# Approximate values from a learned model

PdLaP (P2₁3) was studied in ML-DFT (r2SCAN), where its permittivity at 633 nm (ε2) equals 17.4.